README: all listed values are machine-learned estimates of what the stated method would give and should not be cited as calculations or measurements. Some random noise has been added.

ML-estimated r2SCAN meta-GGA separation energy per unit area (after relaxation, impurity kept on the side that minimizes the energy) for a film of copper(001) on W5Si3-structured pentatungsten trisilicide (101) with B at a coverage of 1/4 ML at the interface (remark: not checked against measurements): about 3.2 J/m2.
For reference, the ML-estimated HSE06 hybrid DFT trapping energy (energy released when the neutral cluster binds one more neutral interstitial) for a single Fe interstitial trapped by a cluster of three B substituted next to a vacancy in diamond-cubic Ge (#227) is 3.1 eV.
Q: What is the ML-estimated r2SCAN meta-GGA bulk-to-interface transfer energy (dopant energy at the best interface site minus that in the semiconductor) for an extra Nb atom between lattice sites at the silicon(001) face beneath a layer of barium monogermanide (relaxed from COD 2311050) (remark: an idealized interface)? A: about -0.7 eV.
Evaluating the Eb (isolated defects minus complex) for neutral pair from neutral constituents for the Sn_Ge–Zr_Si complex in zinc-blende Si0.5Ge0.5 (F-43m, #216, an ordered alloy) with ML-estimated HSE06 hybrid DFT gives about 0.9 eV.
Turning to the F_P–Sb_P center in 3C-GaP, the ML-estimated HSE06 hybrid DFT Eb for neutral defects (energy released on pairing) amounts to about 0.4 eV.
The table lists the ML-estimated HSE06 hybrid DFT interstitial trapping energy (energy before capture minus energy after, neutral charge states throughout) for the Pd interstitial added to a dopant-vacancy complex of composition As4V in germanium as 2.1 eV.
ML-estimated HSE06 hybrid DFT | an indium–silver defect pair (In_Si–Ag_Si) in Si | complex binding energy (> 0 is attractive) for neutral pair from neutral constituents | 0.69 eV
ML-estimated HSE06 hybrid DFT predicts the binding energy Eb for neutral pair from neutral constituents (positive = bound) for a defect pair of a substitutional Nb impurity at the Al site and F at an interstitial site in corundum (Al2O3) to be about 7.17 eV.
In this work, the binding energy (positive if they attract) (between neutral defects) for Ni on Zr's site next to interstitial W in monoclinic ZrO2 (P21/c) at the ML-estimated HSE06 hybrid DFT level is about 6.99 eV.
